## KGdW2O8 (space group C2/c)
ML-r²SCAN results
incompressibility: 100 GPa

## orthorhombic Na3GaSiO5 (space group Pna2_1)
ML-r²SCAN results
high-frequency dielectric constant ε_∞ (r2SCAN): 2.51